Rough figures, taken from calculations and perturbed at random.

When substitutional Sn on Ge or Si sites at the Si0.5Ge0.5/Si(110) interface (1.19×10¹⁴/cm²) (remark: the alloy is an ordered stand-in) is treated with approximate hybrid DFT (HSE06), the energy relative to the main interface site (in place of Si, in the interior of Si0.5Ge0.5) is about -0.02 eV.
Turning to substitutional In on Ge or Si sites at the Si0.75Ge0.25/Si(110) interface (1.19×10¹⁴/cm²) (remark: the alloy is an ordered stand-in), the approximate hybrid DFT (HSE06) energy relative to the main interface site (in place of Si, in the interior of Si) amounts to about 0.14 eV.
The predicted energy relative to the main interface site (in place of Al, in the first atomic layer of Al0.5Ga0.5As) for In_Al or In_Ga at the Al0.5Ga0.5As/GaAs(001) interface (1.56×10¹⁴/cm²), using approximate DFT (r2SCAN), is -0.01 eV.
Here the energy relative to the main interface site (as an interstitial, in the interior of InP) for an interstitial chlorine atom at the interface of In0.5Al0.5As grown on (001)-oriented InP (1.43×10¹⁴/cm²) (remark: a nearly equal site gives another shift) is given by approximate hybrid DFT (HSE06) as 0.79 eV.
